Predictions of a model fitted to DFT for materials that may not exist (not calculations)

ML-HSE06 hybrid DFT run on Sc2W3O12 (Pbcn, #60), H interstitial (remark: further charges may be stable) finished: acceptor ionization energy (0/-) = 4.91 eV
ML-r2SCAN with HSE06 band edges run on Cu6TaNbTe8 (F-43m, #216), Ni on the Nb site (remark: further charges may be stable) finished: acceptor ionization energy (0/-) = 0.87 eV